# Surrogate-model predictions for possibly hypothetical materials (not first-principles results)

According to ML-r²SCAN, Ca$_{4}$Ni$_{3}$Al$_{16}$ (#123) has a max. plasma freq. of 4.06 eV.

At the ML-r2SCAN+rVV10 level, La2GeTeS5 (Cmc21) shows a max. plasma freq. of 3.96 eV.

According to ML-r²SCAN, W$_{2}$RhIr (#25) has a max. plasma freq. of 7.42 eV.

According to ML-r²SCAN, Ba$_{4}$IrIn$_{2}$ (#38) has a max. plasma freq. of 2.21 eV.

At the ML-r²SCAN level, ThFe (Cmcm) shows a max. plasma freq. of 4.09 eV.

According to ML-r²SCAN, Ta$_{6}$FeNiAgMo$_{5}$ (#157) has a max. plasma freq. of 3.39 eV.

According to ML-r²SCAN, Gd$_{6}$Th$_{4}$Al$_{5}$Ge$_{10}$ (#25) has a max. plasma freq. of 2.98 eV.

According to ML-r²SCAN, Zr$_{3}$Fe$_{3}$Ge$_{2}$Si (#189) has a max. plasma freq. of 2.56 eV.

At the ML-r²SCAN level, Sc5Zn4Ge (P4/mmm) shows a max. plasma freq. of 3.62 eV.

According to ML-r²SCAN, Sr2Cu3ZnGe4 (P-4m2) has a max. plasma freq. of 5.63 eV.

At the ML-r²SCAN level, LaPdFe2 (Cmcm) shows a max. plasma freq. of 3.22 eV.

According to ML-r²SCAN, Mg$_{2}$In$_{6}$Sn (#12) has a max. plasma freq. of 7.21 eV.

At the ML-r²SCAN level, Zr$_{4}$Ni$_{2}$In$_{3}$S$_{3}$ (#15) shows a max. plasma freq. of 2.57 eV.

At the ML-r²SCAN level, MgCaP (Pnma) shows a max. plasma freq. of 2.32 eV.

At the ML-r²SCAN level, Sc$_{3}$Ni$_{4}$Ge$_{4}$ (#47) shows a max. plasma freq. of 3.12 eV.

At the ML-r²SCAN level, Nb$_{2}$CuSn$_{2}$Ir$_{10}$Pt$_{5}$ (#8) shows a max. plasma freq. of 3.88 eV.

According to ML-r²SCAN, Gd$_{2}$Mn$_{7}$AsP$_{10}$Pd$_{9}$ (#123) has a max. plasma freq. of 2.97 eV.

At the ML-r²SCAN level, Ba$_{9}$CaSnPtAu$_{2}$ (#150) shows a max. plasma freq. of 1.31 eV.

At the ML-r²SCAN level, Ba$_{2}$Pt$_{4}$AgGa$_{3}$ (#115) shows a max. plasma freq. of 4.66 eV.

According to ML-r2SCAN+rVV10, Si$_{2}$NiTe (#166) has a max. plasma freq. of 5.14 eV.

According to ML-r²SCAN, O$_{2}$TiPt$_{4}$Sn$_{3}$ (#115) has a max. plasma freq. of 4.06 eV.

According to ML-r²SCAN, Hf2Ni4GeP3 (P-4m2) has a max. plasma freq. of 3.61 eV.

At the ML-r²SCAN level, Ca2NiPt3Si4 (P-4m2) shows a max. plasma freq. of 5.48 eV.

At the ML-r²SCAN level, Ba$_{3}$YIr$_{2}$ (#12) shows a max. plasma freq. of 2.37 eV.

According to ML-r²SCAN, Pd$_{8}$Sb$_{2}$Ge (#12) has a max. plasma freq. of 4.82 eV.

According to ML-r²SCAN, Pt$_{4}$Ir$_{2}$InSi (#115) has a max. plasma freq. of 4.70 eV.

At the ML-r²SCAN level, CaPdIrGa$_{2}$ (#129) shows a max. plasma freq. of 4.88 eV.

According to ML-r²SCAN, LaNb$_{3}$FeCo$_{2}$W (#164) has a max. plasma freq. of 3.11 eV.

According to ML-r²SCAN, Sr$_{2}$C (#123) has a max. plasma freq. of 3.07 eV.

At the ML-r²SCAN level, Mg$_{16}$PdGa$_{12}$ (#8) shows a max. plasma freq. of 4.29 eV.

At the ML-r²SCAN level, AgNiPt (#59) shows a max. plasma freq. of 5.77 eV.

According to ML-r²SCAN, La2Mg6Zn2AsP8 (C2) has a max. plasma freq. of 2.19 eV.